A fitted model's guesses for known or invented materials:

ML-r2SCAN+rVV10 predicts that triclinic Te₁₅H₁₇Zr₃O₃S in #2 has a mass density of 4.5 g cm⁻³.
ML-r²SCAN gives cubic ordered Ca₀.₂₅Ba₀.₇₅P in #221 a magnetic moment per atom of 0.00 μB per atom.
ML-r²SCAN predicts that orthorhombic LaMgGa₃ in #63 has a reflectivity (450 nm) of 52 %.
ML-r2SCAN+U predicts that monoclinic BaTbFe₂Se₅ in #8 has an elastic modulus (E) of 46 GPa.
ML-r²SCAN gives orthorhombic YMg₄Sc₇In₄ in #63 an interband part of Im ε(ω) at a photon energy of 2 eV of 19.
ML-r²SCAN gives Al15Si8Mo5 in I4/mmm a Ranganathan–Ostoja-Starzewski anisotropy index of 0.11.
ML-r2SCAN+U gives monoclinic ZnV₃(P₂O₇)₂ in #14 an E(next same-spin CB) − E(lowest CB) of 0.5 eV.
ML-r²SCAN gives Sr2Al2Cr2P2O11 in C2/m a highest polar LO phonon frequency of 1174 1/cm.
ML-r²SCAN gives monoclinic CaBi₂OsO₈ in #10 a phonon free energy Fph(1000 K) of -268 meV/atom.
ML-r²SCAN predicts that triclinic Eu₂BaO₂BrH in #2 has a saturation magnetization of 1.26 T.
ML-r²SCAN gives CaRh8Ga4 in I4/mmm a volume-normalized absorption cross section of a small nanosphere in water (400–700 nm) of 15 μm²/μm³.
ML-r²SCAN gives tetragonal HfAuAl₂ in #123 a Debye sound velocity vD of 2.9 km/s.